ML-r2SCAN predicts that ThBa4N4 [P4_2/nmc] has a reflectance at a wavelength of 450 nm of 24 %.
ML-r2SCAN predicts that Sc5Al15Pd6Au4 [I4mm] has a reflectance at a wavelength of 450 nm of 50 %.
ML-r2SCAN gives VMn3Ir4 [P-4m2] a reflectance at a wavelength of 450 nm of 64 %.
ML-r2SCAN predicts that La4Pd2O [I4/mmm] has a reflectance at a wavelength of 450 nm of 39 %.
ML-r2SCAN predicts that TiZn6Co6CuPt10 [P31m] has a reflectance at a wavelength of 450 nm of 56 %.
ML-r2SCAN gives Sc3TiIn3Sn2 [P-62m] a reflectance at a wavelength of 450 nm of 50 %.
ML-r2SCAN predicts that Y2Ni4TlSb3 [P-4m2] has a reflectance at a wavelength of 450 nm of 43 %.
ML-r2SCAN predicts that La2TiSn [P4/mmm] has a reflectance at a wavelength of 450 nm of 51 %.
ML-r2SCAN gives LaRhSb [Pnma] a reflectance at a wavelength of 450 nm of 42 %.
ML-r2SCAN predicts that Ba2YO4 [I4/mmm] has a reflectance at a wavelength of 450 nm of 6 %.
ML-r2SCAN gives YAu2Si2 [P4/nmm] a reflectance at a wavelength of 450 nm of 54 %.
ML-r2SCAN predicts that Ca2ScZrSi4 [P2/m] has a reflectance at a wavelength of 450 nm of 43 %.
ML-r2SCAN gives ScZrPt [P4/nmm] a reflectance at a wavelength of 450 nm of 44 %.
ML-r2SCAN gives MgInGe [P-62m] a reflectance at a wavelength of 450 nm of 72 %.
ML-r2SCAN gives SbZnAl4 [P2/c] a reflectance at a wavelength of 450 nm of 83 %.
ML-r2SCAN gives CaGeIr16Rh4Au [P222_1] a reflectance at a wavelength of 450 nm of 69 %.
ML-r²SCAN+rVV10 predicts that BaPd3Sn [C2/m] has a reflectance at a wavelength of 450 nm of 49 %.
ML-r2SCAN predicts that HfRh2Ga3 [Cmmm] has a reflectance at a wavelength of 450 nm of 46 %.
ML-r2SCAN gives Sr3Pt4Ge4 [Immm] a reflectance at a wavelength of 450 nm of 43 %.
ML-r2SCAN gives Ca2AuY6Ge4 [R-3m] a reflectance at a wavelength of 450 nm of 44 %.
ML-r2SCAN predicts that Pt2In5 [C2/m] has a reflectance at a wavelength of 450 nm of 63 %.
ML-r2SCAN gives Au2PdPt9 [R-3m] a reflectance at a wavelength of 450 nm of 66 %.
ML-r2SCAN predicts that Sr2PdGa10 [I4/mmm] has a reflectance at a wavelength of 450 nm of 60 %.
ML-r2SCAN gives La2AgAl4Ge3 [P-4m2] a reflectance at a wavelength of 450 nm of 56 %.